ML-r2SCAN predicts that the (010) surface of ScNi8Mo7P58 (P-1) has a WF of 5.07 eV.
ML-r2SCAN gives the (-211) surface of Pd4Sb (P-1) a WF of 4.84 eV.
ML-r2SCAN gives a (201)-oriented surface of Ti-Cu-Zn compound TiCu6Zn (C2/m) a WF of 4.52 eV.
ML-r2SCAN gives a (001)-oriented surface of Ca-Ti-V-Mo compound Ca3Ti2VMo12 (C2/m) a WF of 2.69 eV.